Q: What does ML-HSE06 hybrid DFT give for the ScCaSiO4F (112) surface (P212121) (from the bulk band edges)?
A: The ionization potential (IP) is 8.2 eV.

Q: What does ML-r2SCAN meta-GGA give for a-Ti–Zr (62 at.% Ti and 38 at.% Zr) (remark: a learned potential made the glass)?
A: The ΔE_form is 0.1 eV/atom.